- Cu3Au(111) in contact with rock salt-structured strontium oxide (110): ML-r2SCAN+rVV10 with HSE06 band edges ΦBn 2.0 eV
- ruthenium aluminide (110) in contact with β-NaFeO2-structured lithium gallate (010): ML-r2SCAN+rVV10 with HSE06 band edges ΦBn 1.4 eV